Machine-learning estimates, not calculations

Crystal, Functional, Remark, Work of separation [J/m²]
Mo3B2(110) on an InNbO4(110) substrate, ML-predicted r2SCAN+rVV10, this method failed a lab check: work of separation, 2.39
P6/mmm ThIr5(0001) on P42/mnm CoGa3(111), ML-predicted r2SCAN+rVV10, -, 4.23